These notes report only estimates from a machine-learned model of what the named methods would give, not calculations or measurements. Some random noise has been added.

Method: ML-predicted DFT (r2SCAN); property: impurity-modified work of separation; structure: Sn(100) on VC(110) with 8.9e14 hydrogen atoms per square centimetre where the two meet (remark: not checked against measurements); value: 0.4 J/m2.
Estimated relaxed separation work (lower of the values for leaving the impurity on the film or on the substrate) for an overlayer of AgMg(110) on CoSi2(111) with magnesium impurities at 8.2e14 cm⁻² at the buried interface (remark: not checked against measurements) (ML-predicted DFT (r2SCAN)): 1.6 J/m2.
Within the ML-predicted hybrid DFT (HSE06) approximation, the binding energy E_b (energy cost of separating the pair) for neutral pair from neutral constituents for a nearest-neighbor Al(i)–V(B) pair in cubic BAs takes the value 5.0 eV.
The predicted minimum segregation energy (interface minus semiconductor interior, at the most favourable site) for one zirconium atom in an interstitial position at the interface between HfGe and Si(100) (remark: an idealized interface), using ML-predicted DFT (r2SCAN), is -3.9 eV.
Within ML-predicted r2SCAN+rVV10, the relaxed film-substrate work of separation for MgO(001) covered first with 1 ML of sulfur and then with Au(001) (remark: this method failed a lab check: a work of adhesion's change between two substrates) comes to about 0.64 J/m2.
Evaluating the interfacial dopant segregation energy for a single zirconium interstitial at the interface between PtGe and Si(100) (remark: an idealized interface) with ML-predicted DFT (r2SCAN) gives about -2.65 eV.
For MgO(001) covered first with 1.83 ML of nitrogen and then with Ba(110) (remark: not checked against measurements), the work of adhesion (energy per area to part the interface into relaxed surfaces, leaving the impurity where the energy is lower) at the ML-predicted DFT (r2SCAN) level of theory is 0.07 J/m2.
For interstitial C next to interstitial Ti in 2H-MoS2 (P63/mmc), the binding energy E_b for neutral pair from neutral constituents (positive if bound) at the ML-predicted hybrid DFT (HSE06) level of theory is 2.16 eV.
The ML-predicted hybrid DFT (HSE06) result for the pair binding energy (neutral pair from neutral constituents, positive means attraction) of the Nb-Cu pair (Nb_i–Cu_i) in C-type yttrium oxide is about 0.8 eV.
In the case of Mo(110) on Ti-ended PbTiO3(100) with sulfur at an areal density of 12.2 nm^-2 between them (remark: not checked against measurements), the relaxed adhesion energy (work per area to split the interface, minimized over which surface keeps the impurity) from ML-predicted DFT (r2SCAN) is 0.20 J/m2.
The short answer is that the ML-predicted hybrid DFT (HSE06) cumulative binding energy for a dopant-vacancy complex of composition Te3AsV in diamond-cubic Ge (Fd-3m) (remark: all defects neutral) is 8.40 eV.
Modelling substitutional Ba next to substitutional Nb in Ge with ML-predicted hybrid DFT (HSE06), one finds that the binding energy of the complex (neutral pair from neutral constituents, energy released on pairing) is 2.7 eV.
